Rough figures, taken from calculations and perturbed at random

* bixbyite In2O3, Al on In's site next to Si on In's site: approximate HSE06 complex binding energy, Al_In(+1) + Si_In(+1) → Al_In–Si_In(+2) 0.9 eV